Estimated by a model fitted to DFT

Formula & Functional & Remark & Interfacial work of separation [J m-2] \\
\hline
orthorhombic InOF(101) grown on orthorhombic LaInO$_{3}$(001) & ML-estimated r2SCAN+rVV10 & - & 1.9 \\
fluorite-type PtIn$_{2}$(111) grown on tetragonal MnPd(001) & ML-estimated r2SCAN+rVV10 & - & 2.5 \\
hexagonal VB$_{2}$(10$\bar{1}$2) grown on face-centered cubic Rh(100) & ML-estimated r2SCAN+rVV10 & - & 5.3 \\
MgCu2-type YPt$_{2}$(110) grown on tetragonal Y$_{2}$BiO$_{2}$(001) & ML-estimated r2SCAN+rVV10 & - & 3 \\
trigonal ZrS$_{2}$(0001) grown on trigonal SnS$_{2}$(0001) & ML-estimated r2SCAN+rVV10 & - & 0.3 \\
P63/mmc Nd(0001) on Immm V3B4(110) & ML-estimated r2SCAN+rVV10 & - & 3.4 \\
P-62m Pt2Ge(10-10) on Pnma Sr3SiO(100) & ML-estimated r2SCAN+rVV10 & this method failed a lab check: work of separation & 2.3 \\
tetragonal WSi$_{2}$(001) grown on orthorhombic perovskite YScO$_{3}$(001) & ML-estimated r2SCAN+rVV10 & this method failed a lab check: work of separation & 2.2 \\
monoclinic MoO$_{2}$(10$\bar{1}$) grown on orthorhombic LaGaO$_{3}$(110) & ML-estimated r2SCAN+rVV10 & this method failed a lab check: work of separation & 1.2 \\
hexagonal AuSn(0001) grown on tetragonal Nb$_{5}$Ge$_{3}$(211) & ML-estimated r2SCAN+rVV10 & - & 2.9 \\
hexagonal GaN(10$\bar{1}$0) grown on wolframite-type InNbO$_{4}$(010) & ML-estimated r2SCAN+rVV10 & - & 2 \\
cubic SrHg(110) grown on orthorhombic Li$_{2}$PdO$_{2}$(001) & ML-estimated r2SCAN+rVV10 & this method failed a lab check: work of separation & 1 \\
Fm-3m CaO(100) on Pnma CaTiO3(010) & ML-estimated r2SCAN+rVV10 & - & 1.1 \\
tetragonal Mn$_{2}$Au(001) grown on monoclinic Pd$_{5}$B$_{2}$(201) & ML-estimated r2SCAN+rVV10 & - & 3.3 \\
tetragonal Ba$_{2}$Nb$_{5}$O$_{9}$(001) grown on cubic FeRh(100) & ML-estimated r2SCAN+rVV10 & - & 3.3 \\
Rh(111)/MnP-type PtSi(111) & ML-estimated r2SCAN+rVV10 & this method has passed no lab check, and failed one on pairs that react & 3.8 \\
Os(0001) on Mo2N(100) (anti-anatase structure) & ML-estimated r2SCAN+rVV10 & this method has passed no lab check, and failed one on pairs that react & 4.4 \\
rhombohedral Ni$_{3}$Se$_{2}$(10$\bar{1}$1) grown on cubic ZrC(100) & ML-estimated r2SCAN+rVV10 & - & 1.5 \\
Pm-3m VTc(110) on I4/mmm XeF2(101) & ML-estimated r2SCAN+rVV10 & this method failed a lab check: work of separation & 3.4 \\
P6/mmm SrAg5(10-10) on I-42d CuInSe2(101) & ML-estimated r2SCAN+rVV10 & this method failed a lab check: work of separation & 1.6 \\
P4/mmm FePt(101) on Cmc21 WP2(021) & ML-estimated r2SCAN+rVV10 & - & 2.4 \\
P-3m1 MgAl2C2(0001) on P3221 CaIr2P2(0001) & ML-estimated r2SCAN+rVV10 & - & 1.8 \\
Fm-3m PtIn2(111) on F-43m GaP(100) & ML-estimated r2SCAN+rVV10 & this method failed a lab check: work of separation & 1.3 \\
cubic Li$_{2}$AgSb(110) grown on rhombohedral AgScO$_{2}$(01$\bar{1}$2) & ML-estimated r2SCAN+rVV10 & - & 1.3 \\